Surrogate-model predictions

Calculations on the Lu_Cu-Ti_Cu pair in cuprite Cu2O with estimated HSE06 yield a binding energy (positive if they attract) (Fermi level at the valence band's top) of -2.4 eV. Calculations on substitutional phosphorus on the silicon sublattice paired with interstitial chromium in diamond cubic Si (space group Fd-3m) with surrogate HSE06 yield a charge-neutral pair binding energy of 0.16 eV. Calculations on the Na_Hf-Ta_Hf complex in polar orthorhombic HfO2 (space group Pca21) with ML-estimated HSE06 yield a binding energy associated with Na_Hf(-3) + Ta_Hf(+1) → Na_Hf–Ta_Hf(-2) of 0.77 eV. Calculations on Zn replacing an Al atom next to a Cr atom at an interstitial site in α-Al2O3 with ML-HSE06 yield an energy gain upon Zn_Al(0) + Cr_i(+3) → Zn_Al–Cr_i(+3) of 0.91 eV. Calculations on Re at a site normally held by La paired with a single C atom replacing O at nearest-neighbour distance in hexagonal La2O3 with surrogate HSE06 yield a binding energy (positive if they attract) (C_O(-2) + Re_La(-2) → C_O–Re_La(-4)) of 0.87 eV. Calculations on a vacancy on the selenium site next to a Zn_i interstitial in zinc-blende ZnSe (space group F-43m) with surrogate HSE06 yield a neutral binding energy of 2.11 eV. Calculations on an interstitial Cr atom and one F atom in an interstitial position side by side in diamond (C) with ML-predicted HSE06 yield a binding energy when E_F lies at the conduction band's bottom of 0.55 eV. Calculations on I on C's site next to a vacancy of Si in 4H-SiC (space group P63mc) with ML-predicted HSE06 (remark: shallow levels aren't counted) yield a ε(+1/0) above the valence band maximum of 1.75 eV. With surrogate HSE06, we obtain for a single Cu atom replacing Ga in the first coordination shell of one Al atom in place of a host Ga atom in β-Ga2O3 (space group C2/m) (remark: shallow levels aren't counted) a thermodynamic charge transition level (0/-1) from the valence band of 1.74 eV. Calculations on an As_Al substitution next to germanium on the aluminum site in wurtzite AlN (space group P63mc) with ML-estimated HSE06 yield a stabilization energy of the pair in As_Al(0) + Ge_Al(+1) → As_Al–Ge_Al(+1) of 0.15 eV. With ML-estimated HSE06, we obtain for Cl migration by the vacancy mechanism in MgO (space group Fm-3m) (rock-salt, on O's site, paired with a vacancy of O, charge +1) a migration barrier of 4.66 eV. With surrogate HSE06, we obtain for a nearest-neighbor pair of a Mn atom at an interstitial site and B replacing a Ga atom in wurtzite GaN (space group P63mc) an energy lowering upon pairing, B_Ga(0) + Mn_i(+3) → B_Ga–Mn_i(+3) of 1.45 eV. Calculations on a missing B atom beside N substituting for As in zinc-blende BAs with ML-HSE06 yield a binding energy of the neutral pair of 0.79 eV. Calculations on a single H interstitial and the Cu interstitial on neighbouring sites in cubic BN with estimated HSE06 (remark: shallow levels aren't counted) yield a +2/0 level below the conduction band minimum of 2.97 eV. With surrogate HSE06, we obtain for the Re_Mo-Sb_Mo pair in bulk 2H-MoS2 a stabilization energy of the pair in Re_Mo(0) + Sb_Mo(-1) → Re_Mo–Sb_Mo(-1) of -0.07 eV. Calculations on Pt in interstitial configuration [+4] in TiO2 (anatase) with ML-HSE06 yield a migration barrier of 2.05 eV. Calculations on the Zr_In-Cu_i pair in cubic In2O3 with surrogate HSE06 yield a reaction energy gain for Zr_In(+1) + Cu_i(+1) → Zr_In–Cu_i(+2) of -0.23 eV. With ML-estimated HSE06, we obtain for Te substituting for P next to Re substituting for Ga in zinc-blende GaP a binding energy evaluated at the conduction band's bottom of 0.78 eV. Calculations on F on O's site next to interstitial Na in alpha-quartz SiO2 (space group P3221) with estimated HSE06 yield a binding energy with the Fermi level at the conduction band's bottom of 0.1 eV. With ML-r2SCAN, we obtain for Zn interstitial [+2] in Si3N4 (space group P63/m) (β-phase) a rate-limiting migration barrier of 0.03 eV. Calculations on an extra, interstitial hydrogen atom next to a potassium interstitial in monoclinic ZrO2 with ML-estimated HSE06 yield a binding energy with pair and constituents neutral of 2.66 eV. Calculations on a complex of Mg occupying one Zr site and F substituting for O at nearest-neighbour separation in zircon, ZrSiO4 with ML-estimated HSE06 yield a reaction energy gain for F_O(+1) + Mg_Zr(-2) → F_O–Mg_Zr(-1) of 1.23 eV. With estimated HSE06, we obtain for the W_Hf-Cu_i complex in HfZrO4 (space group Pc) (an ordered alloy) (remark: shallow levels aren't counted) a E_C − ε(-2/-3) of 0.56 eV. Calculations on the As_Ga-Cr_i pair in zinc-blende GaAs (space group F-43m) with ML-predicted HSE06 (remark: shallow levels aren't counted) yield an energy of the +2/+1 transition below the conduction band bottom of 0.99 eV. With ML-HSE06, we obtain for the 1NN complex of Na occupying one Sn site with Ba at a site normally held by Sn in alpha-SnO (remark: shallow levels aren't counted) a depth of the 0/-1 level below the CBM of 0.39 eV. Calculations on the Hf_Be-V_O complex in wurtzite BeO (space group P63mc) with surrogate HSE06 yield a binding energy (positive if they attract) (Hf_Be(+1) + v_O(0) → Hf_Be–v_O(+1)) of 3.35 eV.